Estimates from a network trained on simulations for materials that may not exist (not first-principles results).

Formula	Space group	Functional	Interband ε_2 averaged over 800–2500 nm
CuMg4La	Pmma, no. 51	ML-r²SCAN	44.9
GaRhSc2	P4/mmm, no. 123	ML-r²SCAN	25.2
Rh4AgCu3Mg2La12	Immm, no. 71	ML-r²SCAN	42.1
CuZrP	P63/mmc, no. 194	ML-r²SCAN	36.8
Ti6As2N	C2/m, no. 12	ML-r²SCAN	35.5
ScZn2Ca4	Pnma	ML-r²SCAN	36.8
In3Zn4MgCa2	P-4m2, no. 115	ML-r²SCAN	22.1
In10TiSi2	R-3m, no. 166	ML-r²SCAN	82.2
Rh5PtTe8	F-43m, no. 216	ML-r²SCAN	26.6
Au2AgV	P4/mmm, no. 123	ML-r²SCAN	45.0
LaMg2Ag	Cmcm	ML-r²SCAN	40.6
Zr8CoGe7Pd16	P4/mmm, no. 123	ML-r²SCAN	33.7